amorphous Hf54La33Al13 oxide
functional: ML-r2SCAN+rVV10
remark: a learned potential made the glass
formation energy: -3.7 eV/atom

Hg0.4375Mg0.5625Se/MgSe0.6875Te0.3125 (substrate: GaAs0.5P0.5(001))
functional: ML-HSE06 + spin-orbit coupling
remark: this method failed a lab check
conduction band offset E_c(MgSe0.6875Te0.3125) − E_c(Hg0.4375Mg0.5625Se): 0.9 eV

Ba8YMg9 (space group Cm), (010) face
functional: an ML model of the study of adsorption in HSE06 (starting from r2SCAN's structures)
E_ads of OH (HSE06): -2.2 eV

Cd4OTe3 (space group Pmn21)
functional: ML-QSGW
predicted band-gap energy: 1.5 eV

bilayer CoNiTe4
functional: ML-r2SCAN+rVV10
remark: this method failed a lab check
energy per unit area required to separate the layers: 0.71 J/m²

KYF4 (space group P4/mmm), (110) surface
functional: ML-r²SCAN
IP: 7.7 eV

LiV2GePd4O11 (space group Pm)
functional: ML-HSE06
predicted band-gap energy: 0.3 eV

Ti3HfN4 (space group R-3m), neutral N vacancy, N-rich
functional: ML-r²SCAN
defect formation energy: 3.1 eV

SrYAgS3 (space group Pnma), Sm on Y's site
functional: ML-r2SCAN+rVV10 with HSE06 band edges
remark: further charges may be stable; 4f levels left out
acceptor ionization energy (0/-): 2.6 eV

largely disordered Pb3Al on top of a-Al2O3, with 7 O/nm² at the interface
functional: ML-r²SCAN
remark: a learned potential made the glass
work per unit area to separate the interface without relaxation: 3.0 J/m²

Si0.52Al0.48O1.215N0.363 glass
functional: an ML model of a learned potential
mass density ρ_m: 2.7 g/cm^3

NbNi8InGa6 (space group Pm-3m)
functional: ML-r2SCAN+rVV10
plasma energy: 4.7 eV